# Machine-learning estimates for real and hypothetical materials (not first-principles results)

Ba4Sr6Mg24Zn9Si12Ag13 (C2), (001) surface
functional: ML-r²SCAN
work function Φ: 3.01 eV

Os3Lu/a-ZrO2 gate stack, with 4.5 O/nm² at the interface
functional: ML-r²SCAN
remark: a learned potential made the glass
unrelaxed W_sep: 3.88 J/m^2

HfNb6Mo2 (No. 12)
functional: ML-r²SCAN
estimated electronic band gap: 0.00 eV

Cd2ScVO6 (Cmc21), (010) surface, from the bulk band edges
functional: ML-r²SCAN
ionization potential: 7.38 eV